| formula | symmetry | method | birefringence Δn |
|---|---|---|---|
| SrZnZr$_2$O$_6$ | R3 | ML-r²SCAN | 0.11 |
| Fe$_3$V$_2$O$_8$ | P2$_1$/c | ML-PBEsol+U | 0.15 |
| Ag$_2$Cr$_3$F$_8$ | P$\bar{1}$ | ML-r²SCAN+U+rVV10 and HSE06 | 0.10 |
| CaCd$_2$Se$_3$ | Cc | ML-HSEsol, of the electrons alone, at long wavelengths | 0.02 |
| Ca$_2$Tm$_5$Co$_2$Te$_2$O$_{16}$ | P$\bar{1}$ | ML-PBEsol+U | 0.09 |
| Cu$_3$P$_2$O$_8$ | P2$_1$/c | ML-PBEsol+U | 0.14 |
| K$_2$SiF$_6$ | P$\bar{3}$m1 | ML-HSE | 0.01 |
| ZnGaSbO | R3m | ML-HSE | 0.33 |
| NaZnF3 | P21/c | ML-r²SCAN and HSE06 | 0.01 |
| SrGa$_2$SiS$_6$ | P1 | ML-HSE | 0.06 |
| Sr$_4$Pa$_4$Pb$_6$O$_{25}$ | Cc | ML-HSE | 0.06 |
| SrP$_2$F$_{12}$ | P1 | ML-r²SCAN and r²SCAN+rVV10 | 0.01 |
| Ba2Co2AlF11 | P32 | ML-r²SCAN+U and HSE06 | 0.01 |
| ZrPdO4 | P-1 | ML-HSE | 0.35 |
| Ba$_2$SrTa$_2$O$_5$N$_2$ | C2 | ML-r²SCAN, of the electrons alone, at long wavelengths | 0.37 |
| K$_2$PoCl$_6$ | P2$_1$/c | ML-r²SCAN and r²SCAN+rVV10 | 0.02 |
| KHo$_2$OsO$_6$ | P2$_1$/c | ML-PBEsol+U | 0.15 |
| SrY2F8 | P4/mmm | ML-r²SCAN | 0.01 |
| K2FeGeO4 | Pca21 | ML-HSE | 0.03 |
| Rb$_3$Nb$_4$O$_{12}$ | P1 | ML-HSE06, on the structure from r²SCAN, of the electrons alone, at long wavelengths | 0.20 |
| ordered AgTe$_{0.5}$S$_{1.5}$ | P2$_1$/c | ML-HSE | 0.21 |
| CrCo3W4Se12O4 | P21/c | ML-HSE | 1.08 |
| RaSbPSeS5 | Pnma | ML-HSE | 0.24 |
| GePdAs$_3$O$_{11}$ | R$\bar{3}$c | ML-HSE | 0.07 |